Approximate values from a learned model for materials that may not exist:

| formula | space group | theory | wavelength at the reflectance minimum [nm] |
|---|---|---|---|
| Sn$_3$Ni$_4$Si | #11 | ML-r²SCAN | 434 |
| Pt$_6$RhTi$_2$ | #12 | ML-r²SCAN | 558 |
| GaMgRuV | #146 | ML-r²SCAN | 492 |
| V4Si5As3 | P-3m1 | ML-r²SCAN | 542 |
| MgSnNd | #166 | ML-r²SCAN | 559 |
| RuRh$_2$Te$_6$ | #62 | ML-r2SCAN+rVV10 | 606 |
| Sr2La2As2Pt2Rh | Cm | ML-r²SCAN | 510 |
| GaIn$_2$Pd$_3$Ca$_3$ | #38 | ML-r²SCAN | 442 |
| AuSr$_6$Sb$_2$ | #189 | ML-r2SCAN+rVV10 | 511 |
| Rh$_5$NbZr$_2$ | #55 | ML-r²SCAN | 498 |
| Au$_2$CuCoSc$_2$Hf | #123 | ML-r²SCAN | 521 |
| Ta$_2$Ba$_3$Te$_5$S$_2$ | #62 | ML-r²SCAN | 515 |